Output of a DFT surrogate:

crystal, space group, functional, room-temperature resistivity [μΩ·cm]
YZrCu2Se2, P6/mmm, ML-PBEsol, 60
Co3 Cu3 Mg2 V2 Zn2, R3̄m, ML-r²SCAN, 44.5
Bi1 Fe2 Mn1, Fm3̄m, ML-PBEsol, 46.3
Ga1 Hf6 Ni1 Pd2 Zn2, P4/nmm, ML-r²SCAN, 57
Cu1 O4 P1 Ru2 U1, P6̄2m, ML-PBEsol, 52
Dy2 Pt2 Sn1, Cmcm, ML-r²SCAN, 31.6
Sc3TiGaAl2Ge2, Amm2, ML-r²SCAN, 56
Ag6 Ca3 Cd6 Mg1 Zn15, I4/mmm, ML-r²SCAN, 17.9
K6 Na6 Ni2 O3, P4/nmm, ML-PBEsol, 12.9
Ti5Cr7Ge2C6, P2/m, ML-PBEsol, 88
S4 Ti1, P4/mcc, ML-PBEsol+SOC, 55
Ga4 Ir15 La1 Sb7, I4/mmm, ML-PBEsol+SOC, 48